{"formula": "Mo(110)/MgGa2O4(001) interface", "xc": "ML-r2SCAN+rVV10", "remark": "this method failed a lab check", "work of separation [J m⁻²]": 1.4}
{"formula": "triclinic La2VCdSe3S", "sg": "P-1, #2", "xc": "ML-DFT-HSE06", "estimated E_g [eV]": 1.4}
{"formula": "RbAg2I3", "sg": "Cmcm", "xc": "ML-r2SCAN+rVV10", "effective hole mass [m_0]": 1.3}
{"formula": "amorphous SiO2/HfO2 with an oxide layer of 75% Tl and 25% Lu", "xc": "ML-DFT-r2SCAN", "remark": "a learned potential made the glass; this method failed a lab check; the HfO2 is largely crystalline", "gate threshold voltage shift [V]": -0.97}
{"formula": "rhombohedral Sb", "sg": "R-3m, #166", "case": "dilute-limit Cr incorporation", "xc": "ML-r2SCAN+rVV10", "solution energy E_sol (elemental solute reference) [eV]": 1.0}
{"formula": "YF3(111) covered by Ag3AsS3(11-20)", "xc": "ML-r2SCAN+rVV10 with HSE06 band edges", "valence band lineup (Ag3AsS3 measured from YF3) [eV]": 5.2}
{"formula": "glassy SiO2-ZrO2-HfO2 (25 mol% ZrO2 and 24 mol% HfO2, balance SiO2)", "xc": "ML-r2SCAN+rVV10", "remark": "a learned potential made the glass", "ΔE_f [eV/atom]": -3.3}
{"formula": "Hg0.375Cd0.4375Mg0.1875S0.5625Se0.25Te0.1875/InAs0.6875P0.3125 on InP(001)", "xc": "ML-HSE06 + SOC", "remark": "this method failed a lab check", "valence band lineup (Hg0.375Cd0.4375Mg0.1875S0.5625Se0.25Te0.1875 measured from InAs0.6875P0.3125) [eV]": -0.5}